Estimated by a model fitted to DFT

At the estimated HSE06 level, In replacing a Si atom paired with La substituting for Si in β-SiC shows an association energy for In_Si(0) + La_Si(+1) → In_Si–La_Si(+1) of 0.27 eV.
At the ML-r2SCAN level, interstitially diffusing Mo in the +4 charge state in HfSiO4 (I41/amd) (zircon-type) shows a migration barrier of 1.12 eV.
At the surrogate HSE06 level, the Hf_Al-In_Al complex in α-Al2O3 (remark: shallow levels aren't counted) shows a -1/-3 thermodynamic level (from VBM) of 7.96 eV.
According to surrogate HSE06, N on O's site next to Na on Ga's site in β-Ga2O3 (C2/m) (remark: shallow levels aren't counted) has a E(+3/+2) − E_VBM of 1.39 eV.
At the ML-r2SCAN level, interstitial Cu atoms carrying total charge 0 in bixbyite Sc2O3 shows an activation energy for migration of 0.9 eV.
At the ML-estimated HSE06 level, the nearest-neighbour pair of the Si monovacancy and Te on the O sublattice in α-quartz SiO2 shows a binding energy (positive if they attract) (Te_O(+1) + v_Si(0) → Te_O–v_Si(+1)) of 8.97 eV.
According to ML-predicted r2SCAN, the interstitial Ta atom in the -1 charge state in Si (Fd-3m) (diamond-cubic) has an activation energy for migration of 2.32 eV.
According to surrogate HSE06, one Fe atom in place of a host Zr atom adjacent to W on the Zr sublattice in monoclinic ZrO2 (P21/c) has a binding energy (positive if they attract) (between neutral defects) of 2.84 eV.
According to ML-HSE06, a K atom occupying an Al site next to a Cl atom at an interstitial site in wurtzite AlN (remark: shallow levels aren't counted) has a (-1/-3) level measured from the valence band maximum of 4.32 eV.
At the ML-predicted HSE06 level, a complex of C at a B site and an In_B substitution in BN (F-43m) (remark: shallow levels aren't counted) shows a transition level above valence band (+1/-1) of 4.83 eV.
According to ML-HSE06, a complex of P replacing an O atom and a Ni interstitial in rutile SnO2 (P42/mnm) has an energy lowering upon pairing, P_O(0) + Ni_i(+1) → P_O–Ni_i(+1) of 1.38 eV.
At the surrogate HSE06 level, a nearest-neighbor pair of a Na atom at an interstitial site and substitutional C on the P sublattice in zinc-blende InP (F-43m) shows a complex binding energy for total charge 0 of 0.39 eV.
At the ML-HSE06 level, the nearest-neighbour pair of Si at a site normally held by Hf and Ag at a site normally held by Hf in monoclinic HfO2 (P21/c) shows a pair binding energy at total charge -3 of 0.99 eV.
At the estimated HSE06 level, Na_int with charge +1 in MgO (Fm-3m) (rock-salt) shows a migration barrier of 1.15 eV.
At the surrogate HSE06 level, a complex of In substituting for C and an extra, interstitial Cu atom in diamond shows a complex binding energy with E_F at the valence band's top of 0.69 eV.
At the estimated HSE06 level, the nearest-neighbour pair of the C interstitial and N on the O sublattice in Hf0.5Zr0.5O2 in hafnia's polar orthorhombic form, with Hf and Zr in alternate (001) planes shows a reaction energy gain for N_O(+3) + C_i(+4) → N_O–C_i(+7) of -0.98 eV.
According to surrogate HSE06, Ga on Se's site next to Sr on Zn's site in zinc-blende ZnSe has an energy gain upon Ga_Se(0) + Sr_Zn(0) → Ga_Se–Sr_Zn(0) of 0.28 eV.
At the surrogate HSE06 level, C substituting for Ga next to an extra, interstitial Li atom in wurtzite GaN shows a binding energy of the complex formed via C_Ga(+1) + Li_i(+1) → C_Ga–Li_i(+2) of 0.32 eV.
According to ML-HSE06, the Ag-on-Mo substitution immediately neighbouring one Ti atom in place of a host Mo atom in 2H-MoS2 (P63/mmc) (remark: shallow levels aren't counted) has a 0/-1 level relative to the VBM of 0.07 eV.
According to estimated r2SCAN, Bi_int in the +1 charge state in β-Si3N4 has an energy barrier for diffusion (excluding formation) of 0.16 eV.
At the ML-estimated r2SCAN level, Pd on interstitial sites in charge state +2 in zinc-blende GaAs shows a migration barrier of 0.72 eV.
According to ML-predicted HSE06, one O atom in an interstitial position paired with the Sc-on-Zn substitution at nearest-neighbour distance in InGaZnO4 (P2/m) (an ordered alloy) has a fixed-charge binding energy for Sc_Zn(+1) + O_i(-2) → Sc_Zn–O_i(-1) of 1.52 eV.
At the surrogate HSE06 level, Au atom at an interstitial site [-1] in GaP (zinc-blende) shows a migration barrier of 0.72 eV.
According to ML-estimated HSE06, the nearest-neighbour configuration of one O atom in an interstitial position and one F atom in place of a host Ge atom in SiGe, ordered as zinc blende (the real alloy is random) has a reaction energy gain for F_Ge(+2) + O_i(0) → F_Ge–O_i(+2) of 1.2 eV.
At the ML-HSE06 level, diffusing Ga interstitials [+3] in YF3 (Pnma) (orthorhombic) shows a diffusion barrier of 1.58 eV.
At the surrogate HSE06 level, the first-neighbour pair formed by a single B atom replacing Zn and Y on the Zn sublattice in wurtzite ZnO shows a binding energy (positive if they attract) (Fermi level at mid-gap) of -0.21 eV.
According to ML-predicted HSE06, S on O's site next to interstitial C in bixbyite Y2O3 (remark: shallow levels aren't counted) has a ε(+2/0) above the valence band maximum of 2.88 eV.
At the surrogate HSE06 level, the nearest-neighbour pair of a single Be interstitial and C on the O sublattice in hexagonal GeO2 shows a binding energy at E_F = the conduction band's bottom of 2.3 eV.
At the estimated r2SCAN level, La migration by the interstitial mechanism in BAs (F-43m) (zinc-blende, charge +3) shows a migration energy of 2.37 eV.
At the ML-estimated HSE06 level, the Hf_La-N_i pair in hexagonal La2O3 shows a defect-pair binding energy for Hf_La(+1) + N_i(+3) → Hf_La–N_i(+4) of 0.58 eV.
According to ML-estimated r2SCAN, Co_Si with a neighbouring V_Si in NiSi (orthorhombic) has a hopping barrier for long-range diffusion of 1.74 eV.
At the ML-HSE06 level, one Fe atom in an interstitial position as a nearest neighbour of substitutional Si on the Ti site in rutile TiO2 (remark: shallow levels aren't counted) shows a position of the +1/0 level above the VBM of 3.15 eV.